Compound; Functional; Remark; n-type barrier height [eV]
R-3m PtCoO2(0001) on F-43m ScPtSb(100); ML-r2SCAN+rVV10 with HSE06 band edges; this method failed a lab check; 0.99
cubic RuAl(100)/trigonal Mg3Sb2(0001) contact; ML-r2SCAN+rVV10 with HSE06 band edges; this method failed a lab check; -0.08
cubic HfN(100)/orthorhombic LaGaO3(100) contact; ML-r2SCAN+rVV10 with HSE06 band edges; this method failed a lab check; 1.13
orthorhombic WP2(010)/InSe(0001) (P6_3/mmc) contact; ML-r2SCAN+rVV10 with HSE06 band edges; this method failed a lab check; 0.23
Pnma TiSi(110) on P-4m2 AlGaAs2(001) [zincblende (100)]; ML-r2SCAN+rVV10 with HSE06 band edges; this method failed a lab check; 1.09
tetragonal PdHg(111)/tetragonal CuInS2(110) contact; ML-r2SCAN+rVV10 with HSE06 band edges; this method failed a lab check; 0.34
cubic ScS(100)/hexagonal Ba4Ta2O9(0001) contact; ML-r2SCAN+rVV10 with HSE06 band edges; this method failed a lab check; 3.89
P63/mcm Zr5Al3C(0001) on P-62m CaAgAs(10-10); ML-r2SCAN+rVV10 with HSE06 band edges; this method failed a lab check; 0.00
hexagonal TaB2(10-12)/tetragonal SnO2(110) contact; ML-r2SCAN+rVV10 with HSE06 band edges; this method failed a lab check; -0.35
orthorhombic ZrSi2(001)/hexagonal BaAgP(0001) contact, coincidence cell 2; ML-r2SCAN+rVV10 with HSE06 band edges; this method failed a lab check; 0.95
cubic TmIn3(100)/cubic Ge(100) contact; ML-r2SCAN+rVV10 with HSE06 band edges; "this method failed a lab check; 4f levels left out"; 0.57
cubic PdCu3(100)/cubic Ag3PO4(100) contact; ML-r2SCAN+rVV10 with HSE06 band edges; this method failed a lab check; 0.37
cubic Nb3Pt(110)/orthorhombic CaMnO3(100) contact; ML-r2SCAN+rVV10 with HSE06 band edges; this method failed a lab check; -0.23
monoclinic CuAl(001)/tetragonal ZnCN2(110) contact; ML-r2SCAN+rVV10 with HSE06 band edges; this method failed a lab check; 2.25
Fm-3m Rh(100) on P-3m1 SrMg2As2(0001); ML-r2SCAN+rVV10 with HSE06 band edges; this method failed a lab check; 0.52
hexagonal Ti3Al(10-10)/rhombohedral ZnSnF6(01-12) contact; ML-r2SCAN+rVV10 with HSE06 band edges; this method failed a lab check; 0.31